orthorhombic Ta₂BN [Cmcm] / ML-r2SCAN / first-moment Debye temperature 700 K
CuAlBe4Te8 [P-42m] / ML-r2SCAN+rVV10 / first-moment Debye temperature 401 K
Sb3Te4Rh3Pb [C2/m] / ML-r2SCAN / first-moment Debye temperature 255 K
monoclinic Ge₂MgB₂O₆ [C2/m] / ML-r2SCAN / first-moment Debye temperature 951 K